Estimated by a model fitted to DFT

monoclinic HfO2, Cu interstitial paired with a H atom at an interstitial site by surrogate HSE06 → energy released by the reaction Cu_i(+1) + H_i(+1) → Cu_i–H_i(+2) 0.02 eV